## Cr1 Fe1 Mn6 (space group P4/mmm, tetragonal)
ML-DFT-r2SCAN results
transverse sound speed: 3.13 km/s